Estimated by a model fitted to DFT

ML-estimated r2SCAN+rVV10 run on cubic ZrW2 (110)/cubic Cu3VSe4 (110) (remark: this method failed a lab check: work of separation) finished: ideal work of separation (W_sep) = 2.96 J m⁻²
ML-estimated r2SCAN+rVV10 run on Pm-3m ScRh3(100) on Pmmn Ag3Sn(100) finished: ideal work of separation (W_sep) = 3.36 J m⁻²
ML-estimated r2SCAN+rVV10 run on rhombohedral PdCoO2 (0001)/tetragonal TaO2 (110) finished: ideal work of separation (W_sep) = 2.71 J m⁻²
ML-estimated r2SCAN+rVV10 run on cubic Pb (111)/orthorhombic ZnCl2 (010) (remark: this method failed a lab check: work of separation) finished: ideal work of separation (W_sep) = 0.28 J m⁻²
ML-estimated r2SCAN+rVV10 run on Cu3Au(111) on TiO2(001) (anatase structure) (remark: this method failed a lab check: a work of adhesion's change between two substrates) finished: separation work = 1.01 J m⁻²
ML-estimated r2SCAN+rVV10 run on NiAl(110) on LaScO3(010) (orthorhombic perovskite structure) (remark: this method failed a lab check: a work of adhesion's change between two substrates) finished: separation work = 1.5 J m⁻²
ML-estimated r2SCAN+rVV10 run on cubic Al (111)/trigonal Ag2BaS2 (10-11) (remark: this method failed a lab check: work of separation) finished: ideal work of separation (W_sep) = 0.85 J m⁻²
ML-estimated r2SCAN+rVV10 run on cubic FeRh (100)/cubic AgSbF6 (100) (remark: this method failed a lab check: work of separation) finished: ideal work of separation (W_sep) = 2.66 J m⁻²